Properties predicted by machine learning for real and hypothetical materials:

[ML-r2SCAN] CdP2O6 (No. 12): mean electron effective mass = 0.50 electron masses
[ML-r²SCAN+rVV10] Sb35P5SeS7 (Imm2): bulk modulus = 31.1 GPa